Machine-learning estimates for possibly hypothetical materials

an ML model of a dielectric-dependent hybrid+SOC predicts that the β-(Al0.375Ga0.625)2O3/β-AlIn0.5Ga0.5O3 heterojunction, (−201) orientation, at the in-plane lattice constant of β-AlGaO3 (remark: this method failed a lab check) has a conduction band offset Ec(β-AlIn0.5Ga0.5O3) − Ec(β-Al0.75Ga1.25O3) of -0.43 eV.

an ML model of a dielectric-dependent hybrid+SOC gives LaLuO3/KTaO3 on SrHf0.75Ti0.25O3(001) (remark: this method failed a lab check) a conduction band offset Ec(KTaO3) − Ec(LaLuO3) of -3.24 eV.

an ML model of a dielectric-dependent hybrid+SOC gives the NaNbO3/Ba0.5Pb0.5TiO3 heterojunction, (001) orientation, at the in-plane lattice constant of AgTa0.25Nb0.75O3 (remark: this method failed a lab check) a conduction band offset Ec(Ba0.5Pb0.5TiO3) − Ec(NaNbO3) of 0.15 eV.

an ML model of a dielectric-dependent hybrid+SOC gives the β-Al0.25In0.25Ga1.5O3/β-(Al0.625Ga0.375)2O3 heterojunction, (010) orientation, at the in-plane lattice constant of β-In0.25Ga1.75O3 (remark: this method failed a lab check) a conduction band offset Ec(β-Al1.25Ga0.75O3) − Ec(β-Al0.25In0.25Ga1.5O3) of 1.19 eV.